crystal & symmetry & functional & remark & result \\
\hline
SnGe2S3 & P2_1/m, no. 11 & ML-r2SCAN+rVV10 & - & E_f -0.32 eV atom⁻¹ \\
Y15VNi6Ir7 & Amm2, no. 38 & ML-r2SCAN meta-GGA & - & E_f -0.60 eV atom⁻¹ \\
Ru4AuGa5 & P4/mmm, no. 123 & ML-r2SCAN meta-GGA & - & shear modulus of elasticity 74 GPa \\
Fm-3m Au(111) on P63/mmc Zr2N2S(0001) & - & ML-r2SCAN+rVV10 & this method failed a lab check & work of separation (WoS) 0.99 J m⁻² \\